ML estimates (not simulated directly).

## Br4Cs2O11 (P63, #173)
ML-HSE06 results
formation energy per atom: -0.19 eV per atom

## Br2LaNaO2 (Pm, #6)
ML-r2SCAN+rVV10 results
formation energy per atom: -2.15 eV per atom

## B3Ca5ClO9 (Cc, #9)
ML-r2SCAN results
formation energy per atom: -3.13 eV per atom

## SeTa2 (P4/nmm, #129)
ML-r2SCAN+rVV10 results
formation energy per atom: -0.53 eV per atom

## Ca2O6RhSc (R3m, #160)
ML-r2SCAN results
formation energy per atom: -2.54 eV per atom

## AlBaNaO3 (P21/c, #14)
ML-r2SCAN+rVV10 results
formation energy per atom: -2.91 eV per atom

## Sr2BN2Cl (Pnma)
ML-r2SCAN+rVV10 results
formation energy per atom: -1.77 eV per atom

## Ag9InZn2 (P63cm, #185)
ML-r2SCAN results
formation energy per atom: 0.00 eV per atom

## B18LiN18 (C2/m, #12)
ML-r2SCAN results
formation energy per atom: -1.31 eV per atom

## AgAl4Ge2La (R-3m, #166)
ML-r2SCAN results
formation energy per atom: -0.38 eV per atom

## ScPd6As (P4/mmm)
ML-r2SCAN results
formation energy per atom: -0.56 eV per atom

## SrMn2PtTe6 (Pm)
ML-r2SCAN results
formation energy per atom: -0.67 eV per atom